Estimated by a model fitted to DFT

1. In<sub>2</sub>Ge<sub>2</sub>O<sub>7</sub>(010) covered by RbCaF<sub>3</sub>(110): estimated r²SCAN+rVV10 W<sub>sep</sub> 1.1 J m⁻²
2. AgInSe<sub>2</sub>(110) covered by TiNiSn(110): estimated r²SCAN+rVV10 W<sub>sep</sub> 2 J m⁻²
3. Nb(110)/NiSi(011) stack: estimated r²SCAN+rVV10 (remark: this method has passed no lab check, and failed one on pairs that react) W<sub>sep</sub> 3.8 J m⁻²
4. Cu(110) covered by Mo<sub>2</sub>GaC(0001): estimated r²SCAN+rVV10 W<sub>sep</sub> 4.1 J m⁻²
5. ScNiBi(110) covered by Cu<sub>2</sub>GeTe<sub>3</sub>(121): estimated r²SCAN+rVV10 (remark: this method failed a lab check: work of separation) W<sub>sep</sub> 1.5 J m⁻²
6. Ta<sub>2</sub>N(0001) covered by NbAu<sub>2</sub>(10-10): estimated r²SCAN+rVV10 W<sub>sep</sub> 5.5 J m⁻²
7. Fm-3m CoSi2(110) on Fm-3m Xe(111): estimated r²SCAN+rVV10 (remark: this method failed a lab check: work of separation) W<sub>sep</sub> 0.3 J m⁻²
8. Pt(111)/HfC(110) stack: estimated r²SCAN+rVV10 (remark: this method has passed no lab check, and failed one on pairs that react) W<sub>sep</sub> 5.1 J m⁻²
9. Li<sub>2</sub>O(111) covered by AgLaOS(001): estimated r²SCAN+rVV10 W<sub>sep</sub> 0.8 J m⁻²
10. Fm-3m Th(111) on P63mc CdS(10-10): estimated r²SCAN+rVV10 (remark: this method failed a lab check: work of separation) W<sub>sep</sub> 1.5 J m⁻²
11. Be(0001)/Y<sub>2</sub>O<sub>3</sub>(110) stack: estimated r²SCAN+rVV10 (remark: this method failed a lab check: a work of adhesion's change between two substrates) W<sub>sep</sub> 1.5 J m⁻²
12. Co<sub>2</sub>MnSn(100) covered by Au(111): estimated r²SCAN+rVV10 W<sub>sep</sub> 3.1 J m⁻²
13. MoSe<sub>2</sub>(0001) covered by BaO(100): estimated r²SCAN+rVV10 W<sub>sep</sub> 0.4 J m⁻²
14. CrB(111) covered by Cu<sub>3</sub>Al(100): estimated r²SCAN+rVV10 W<sub>sep</sub> 3.3 J m⁻²
15. PtS(110) covered by LiPd(10-11): estimated r²SCAN+rVV10 (remark: this method failed a lab check: work of separation) W<sub>sep</sub> 2.3 J m⁻²
16. Fd-3m PrMg2(100) on Pm-3m CoAl(100): estimated r²SCAN+rVV10 W<sub>sep</sub> 3.8 J m⁻²
17. TbMg(110) covered by tetragonal YSi<sub>2</sub>(103): estimated r²SCAN+rVV10 W<sub>sep</sub> 1.9 J m⁻²
18. cubic La(110) covered by Cr<sub>5</sub>B<sub>3</sub>(101): estimated r²SCAN+rVV10 W<sub>sep</sub> 3.5 J m⁻²
19. hexagonal BN(0001) covered by Ru<sub>7</sub>B<sub>3</sub>(0001): estimated r²SCAN+rVV10 (remark: this method failed a lab check: work of separation) W<sub>sep</sub> 1.1 J m⁻²
20. ZnAs(100) covered by MgSc<sub>2</sub>S<sub>4</sub>(100): estimated r²SCAN+rVV10 W<sub>sep</sub> 1.1 J m⁻²
21. BeF<sub>2</sub>(10-11) covered by KCl(100): estimated r²SCAN+rVV10 W<sub>sep</sub> 0.4 J m⁻²
22. Ge(100) covered by PdTe(10-10): estimated r²SCAN+rVV10 (remark: this method failed a lab check: work of separation) W<sub>sep</sub> 1.2 J m⁻²
23. Y<sub>2</sub>Si<sub>2</sub>O<sub>7</sub>(110) covered by BaTi<sub>2</sub>O<sub>5</sub>(10-1): estimated r²SCAN+rVV10 W<sub>sep</sub> 1.4 J m⁻²
24. MoSi<sub>2</sub>(001) covered by Ti<sub>2</sub>AlN(10-10): estimated r²SCAN+rVV10 W<sub>sep</sub> 2.1 J m⁻²